# Estimates from a network trained on simulations for real and hypothetical materials

ML-r2SCAN+rVV10 run on Ru(0001) in contact with N-terminated Ta2N(−12−11) (ε-Fe2N type) (remark: this method failed a lab check) finished: work of separation = 4.18 J/m²
ML-r2SCAN+rVV10 run on Ag(001) in contact with CaMoO4(112) (scheelite type) (remark: this method failed a lab check) finished: work of separation = 0.58 J/m²
ML-r2SCAN+rVV10 run on Ir(001) in contact with ZnTiO3(10−14) (ilmenite type) (remark: this method failed a lab check) finished: work of separation = 1.66 J/m²
ML-r2SCAN+rVV10 run on Be(0001) in contact with Ni2B(101) (CuAl2 type) (remark: this method failed a lab check) finished: work of separation = 4.01 J/m²
ML-r2SCAN+rVV10 run on Pt(001) in contact with Mo-terminated Mo3Si(001) (A15 type) (remark: this method failed a lab check) finished: work of separation = 4.98 J/m²
ML-r2SCAN+rVV10 run on Li(110) in contact with TaN-terminated Ta2N(10−11) (ε-Fe2N type) (remark: this method failed a lab check) finished: work of separation = 2.08 J/m²
ML-r2SCAN+rVV10 run on Au(001) in contact with Na2O(111) (antifluorite type) (remark: this method failed a lab check) finished: work of separation = 0.69 J/m²
ML-r2SCAN+rVV10 run on Pt3Sn(111) on NaTaO3(120) (orthorhombic perovskite structure) (remark: this method failed a lab check) finished: work of separation = 0.66 J/m²
ML-r2SCAN+rVV10 run on Pd(001) in contact with TaN-terminated Ta2N(−12−11) (ε-Fe2N type) (remark: this method failed a lab check) finished: work of separation = 4.64 J/m²
ML-r2SCAN+rVV10 run on CoAl(110) in contact with SnO(001) (litharge type) (remark: this method failed a lab check) finished: work of separation = 1.38 J/m²
ML-r2SCAN+rVV10 run on Rh(001) in contact with LiGaO2(100) (β-NaFeO2 type) (remark: this method failed a lab check) finished: work of separation = 2.23 J/m²
ML-r2SCAN+rVV10 run on CuPd(110) in contact with Si-terminated W5Si3(110) (W5Si3 type) (remark: this method failed a lab check) finished: work of separation = 3.54 J/m²